monoclinic AuSe₂Br (#8) by ML-HSE06 -> estimated E_gap 0.5 eV
hexagonal Ba₄Nb₂O₉ (#194) by ML-HSE06 -> estimated E_gap 4.8 eV
monoclinic V₃CrSi₂Te₈ (#9) by ML-HSE06 -> estimated E_gap 0.6 eV
VCo2Ir (Immm) by ML-HSE06 -> estimated E_gap 0.0 eV
Mg8Cd3SnSe12 (P1) by ML-HSEsol -> estimated E_gap 1.8 eV
RaTiN2 (Cmce) by ML-HSE06 -> estimated E_gap 2.5 eV
CaPbCu2SnTe4 (P1) by ML-HSE06 -> estimated E_gap 0.8 eV
Sb2Te (Cmcm) by ML-HSE06 -> estimated E_gap 0.0 eV
triclinic C₁₉H₁₈ClNO (#2) by ML-HSE06 -> estimated E_gap 3.8 eV
triclinic C₁₇H₁₃BF₂N₂O (#2) by ML-HSE06 -> estimated E_gap 2.3 eV
C20H12AgN3O3 (P-1) by ML-HSE06 -> estimated E_gap 2.8 eV
monoclinic Ra₂ZnCrO₆ (#14) by ML-HSE06 -> estimated E_gap 1.9 eV
orthorhombic Pt₂ZrAl (#63) by ML-HSE06 -> estimated E_gap 0.0 eV
triclinic Na₂₄Er₇LuCl₄₈ (#2) by ML-HSE06 (remark: 4f levels left out) -> estimated E_gap 6.5 eV
tetragonal Hf₂LiAs₃ (#115) by ML-HSE06 -> estimated E_gap 0.0 eV
rhombohedral BeSbAlS₃ (#160) by ML-HSEsol -> estimated E_gap 0.4 eV